Calculated results with some random noise added

Q: What does approximate r2SCAN give for Zn hopping between interstitial positions in beryllium oxide (BeO) (space group P6_3mc) (wurtzite, neutral)?
A: The migration barrier in the (0 0 1) plane is 1.7 eV.

Task: estimate the approximate HSE06 result for Nb on Mo's site next to P on S's site in 2H-MoS2 (space group P63/mmc).
Answer: (0/-) thermodynamic transition level above the valence band edge 0.27 eV

Task: estimate the approximate HSE06 result for C on O's site next to Y on Zr's site in monoclinic ZrO2 (space group P21/c).
Answer: (-/3-) thermodynamic transition level above the valence band edge 3.31 eV

Q: What does approximate HSE06 give for the (Al_{Si}–Te_{Si}) defect complex in silicon (Si)?
A: The pair binding energy (energy cost of separating the pair) for (Al_{Si}-Te_{Si})^{0} from Al_{Si}^{-} + Te_{Si}^{+} is 0.78 eV.

Q: What does approximate HSE06 give for the (Al_{Si}–V_{Si}) defect complex in 4H-silicon carbide (remark: Al_Si–v_Si can rearrange into a lower defect; v_Si can rearrange into a lower defect)?
A: The pair binding energy (energy cost of separating the pair) for (Al_{Si}-V_{Si})^{3-} from Al_{Si}^{-} + V_{Si}^{2-} is -0.83 eV.

Task: estimate the approximate r2SCAN result for He hopping between interstitial positions in cuprous oxide (Cu2O) (space group Pn-3m) (cuprite, neutral).
Answer: three-dimensional migration energy 0.55 eV

Q: What does approximate HSE06 give for the (Al_{Zr}–F_{O}) defect complex in ordered Hf0.5Zr0.5O2 (space group Pc) (compositionally ordered alloy)?
A: The (-/2-) thermodynamic transition level below the conduction band edge is 0.16 eV.

Task: estimate the approximate HSE06 result for Zn migration by the interstitial mechanism in Si2N2O (space group Cmc21) (orthorhombic, charge 0).
Answer: migration barrier along [0 0 1] 0.48 eV

Q: What does approximate HSE06 give for the (Zr_{Hf}–O_{i}) defect complex in monoclinic hafnium oxide (space group P2_1/c)?
A: The pair binding energy (energy cost of separating the pair) for neutral pair from neutral constituents is 0.32 eV.

Task: estimate the approximate r2SCAN result for Pt hopping between interstitial positions in germanium dioxide (GeO2) (space group P4_2/mnm) (rutile, +2 charge state).
Answer: migration barrier along [0 0 1] 1.85 eV

Q: What does approximate HSE06 give for the (C_{Si}–V_{O}) defect complex in alpha-quartz silica (remark: some electrons of C_Si–v_O(-3) may be the host's own; C_Si–v_O(-3) may not be converged; some electrons of C_Si(-2) may be the host's own; the host may rearrange around C_Si(-2))?
A: The pair binding energy (energy cost of separating the pair) for (C_{Si}-V_{O})^{3-} from C_{Si}^{2-} + V_{O}^{-} is 1.86 eV.

Q: What does approximate HSE06 give for the (Li_{Ga}–V_{O}) defect complex in beta-gallium oxide (space group C2/m)?
A: The pair binding energy (energy cost of separating the pair) for neutral pair from neutral constituents is 5.03 eV.

Q: What does approximate HSE06 give for the (Ag_{Zn}–N_{O}) defect complex in zinc oxide (ZnO)?
A: The pair binding energy (energy cost of separating the pair) for (Ag_{Zn}-N_{O})^{2+} from Ag_{Zn}^{0} + N_{O}^{2+} is 2.21 eV.

Task: estimate the approximate HSE06 result for N on O's site next to P on Si's site in ZrSiO4 (space group I41/amd) (remark: N_O–P_Si(+5) may not be converged; the host may rearrange around N_O–P_Si(+5); the host may rearrange around N_O(+4)).
Answer: pair binding energy (energy cost of separating the pair) for (N_{O}-P_{Si})^{5+} from N_{O}^{4+} + P_{Si}^{+} -1.94 eV

Q: What does approximate HSE06 give for the (O_{P}–O_{P}) defect complex in gallium phosphide (GaP)?
A: The pair binding energy (energy cost of separating the pair) for EF at the VBM is -0.09 eV.

Task: estimate the approximate HSE06 result for B_{Si} in hafnium silicate (HfSiO4) (space group I4_1/amd).
Answer: (0/-) thermodynamic transition level below the conduction band edge 6.07 eV